{"formula": "vanadium in hexagonal close-packed cobalt at 450 K", "xc": "ML-r2SCAN", "free energy of segregation to grain boundaries [eV]": -0.17}
{"formula": "hydrogen in silver at 600 K", "xc": "ML-r2SCAN", "free energy of segregation to grain boundaries [eV]": 0.00}
{"formula": "La in Al at 900 K", "xc": "ML-r2SCAN", "free energy of segregation to grain boundaries [eV]": -1.78}
{"formula": "technetium in tantalum at 550 K", "xc": "ML-r2SCAN", "free energy of segregation to grain boundaries [eV]": -0.19}